| compound | space group | system | functional | remark | result |
|---|---|---|---|---|---|
| Ba2FeWO6 | R-3m | Ba and W on each other's sites, charge: 0 | ML-DFT-r2SCAN | - | formation energy of a close antisite pair 6.94 eV |
| GaSeCl | Pnnm | Se on Cl's site | ML-r²SCAN+rVV10 with HSE06 band edges | further charges may be stable | (+1/0) level relative to the valence band maximum 0.99 eV |